Machine-learning estimates, not calculations

L12 ThRh3(100)/trigonal MgAl2C2(0001) interface by ML-predicted r²SCAN+rVV10 (remark: this method failed a lab check: work of separation) → work of separation per unit area 3.71 J m⁻²
hexagonal NbAu2(11-20)/rhombohedral BaNiF6(11-20) interface by ML-predicted r²SCAN+rVV10 (remark: this method failed a lab check: work of separation) → work of separation per unit area 2.17 J m⁻²
orthorhombic YGe3(010)/tetragonal CoGa3(100) interface by ML-predicted r²SCAN+rVV10 → work of separation per unit area 2.34 J m⁻²
hexagonal Pt2Ge(11-21)/L12 CuAu3(111) interface by ML-predicted r²SCAN+rVV10 → work of separation per unit area 2.36 J m⁻²
cubic CuI(110)/tetragonal SrS2(001) interface by ML-predicted r²SCAN+rVV10 → work of separation per unit area 0.62 J m⁻²
cubic YSe(100)/cubic ScNiSb(100) interface by ML-predicted r²SCAN+rVV10 (remark: this method failed a lab check: work of separation) → work of separation per unit area 1.19 J m⁻²
cubic PrN(100)/tetragonal HfO2(100) interface by ML-predicted r²SCAN+rVV10 → work of separation per unit area 1.3 J m⁻²
Fm-3m Ag(111) on Pm-3m NbIr3(110) by ML-predicted r²SCAN+rVV10 → work of separation per unit area 3.12 J m⁻²
CsCl-type YbPd(110)/C40 NbGe2(10-11) interface by ML-predicted r²SCAN+rVV10 → work of separation per unit area 2.63 J m⁻²
P213 RhSi(110) on Fm-3m NiSi2(110) by ML-predicted r²SCAN+rVV10 → work of separation per unit area 2.41 J m⁻²
monoclinic Nb2Se(100)/hexagonal Co(0001) interface by ML-predicted r²SCAN+rVV10 → work of separation per unit area 2.92 J m⁻²
fcc Pt(111)/NaTl-type LiGa(111) interface by ML-predicted r²SCAN+rVV10 → work of separation per unit area 2.78 J m⁻²